Estimates, from a fitted model

# ML-estimated coefficient of linear thermal expansion [10⁻⁶ K⁻¹]; ML-estimated indentation hardness [GPa]; ML-estimated coefficient of thermal conductivity [W/mK]; ML-estimated atomic volume Ω [Å³]
Cd2Os2Se7: 9 2.59 1.80 22
AlCr2NiC2: 10 7.3 11.2 10.4
Mg0.9Cd0.1 (P6_3/mmc, no. 194): 25 1.06 65 23
V0.83Ta0.17C0.94 (Fm-3m, no. 225): 8.0 31.0 24.9 9.7
Sb2Se2.4S0.6: 19 0.82 0.88 26
Cs2O2Sr: 22 1.66 1.03 25
AlAu3: 17 2.56 31.8 16.2
Nd2Cd2Se3O2: 12 3.02 1.71 22
BiCsO6Zr2: 6.8 6.5 1.64 15.3
Lu2V2CdNiSe10: 12 2.86 0.94 23
Na4Y3F13: 19 2.10 3.38 12.8
GeNi2S4: 13 4.25 3.22 16.7
Fe2N0.3605P0.3605C0.159: 15 8.1 3.81 10.4
Na12Li2Fe3O14: 23 3.85 2.74 12.5
Zr2BSe: 8 9.2 20.0 17.3
Zr0.97Y0.03O1.962: 8 11.1 5.5 11.5
Na0.99Fe0.4Ni0.6O2: 11 6.7 5.4 10.4